Estimates for ideal, clean interfaces

surrogate r2SCAN+rVV10 predicts that P42/mnm IrO2(110) on Pnnm Pd2B(010) has an ideal work of separation of 2.62 J/m^2. surrogate r2SCAN+rVV10 gives NiB(010) (Cmcm) grown on AuI(001) (P4<sub>2</sub>/ncm) (remark: this method failed a lab check: work of separation) an ideal work of separation of 0.6 J/m^2. surrogate r2SCAN+rVV10 predicts that PtCoO<sub>2</sub>(11-20) (R-3m) grown on Hf<sub>2</sub>Si(001) (I4/mcm) has an ideal work of separation of 4.87 J/m^2. surrogate r2SCAN+rVV10 predicts that Pbcn W2C(111) on I4/mmm SrO2(001) (remark: this method failed a lab check: work of separation) has an ideal work of separation of 3.99 J/m^2. surrogate r2SCAN+rVV10 predicts that V(100) (Im-3m) grown on WB(001) (I4<sub>1</sub>/amd) has an ideal work of separation of 4.99 J/m^2. surrogate r2SCAN+rVV10 gives Tc(0001) (P6<sub>3</sub>/mmc) grown on V<sub>2</sub>Se<sub>9</sub>(110) (C2/c) (remark: this method failed a lab check: work of separation) an ideal work of separation of 2.54 J/m^2. surrogate r2SCAN+rVV10 gives V<sub>3</sub>Si(111) (Pm-3n) grown on C(111) (Fd-3m) (remark: this method failed a lab check: work of separation) an ideal work of separation of 5.79 J/m^2. surrogate r2SCAN+rVV10 predicts that FeRh(110) (Pm-3m) grown on SrHfO<sub>3</sub>(001) (Pnma) (remark: this method failed a lab check: work of separation) has an ideal work of separation of 1.73 J/m^2. surrogate r2SCAN+rVV10 gives Mo(110) (Im-3m) grown on HfSi(001) (Pnma) an ideal work of separation of 3.96 J/m^2. surrogate r2SCAN+rVV10 gives LaPd<sub>3</sub>(110) (Pm-3m) grown on GeO<sub>2</sub>(10-11) (P3<sub>1</sub>21) (remark: this method failed a lab check: work of separation) an ideal work of separation of 2.41 J/m^2. surrogate r2SCAN+rVV10 gives Cr<sub>5</sub>B<sub>3</sub>(101) (I4/mcm) grown on NbIr(110) (P4/mmm) an ideal work of separation of 5.8 J/m^2. surrogate r2SCAN+rVV10 gives Sn(100) (I4<sub>1</sub>/amd) grown on Bi<sub>2</sub>O<sub>2</sub>S(011) (Pnnm) (remark: this method failed a lab check: work of separation) an ideal work of separation of 0.56 J/m^2.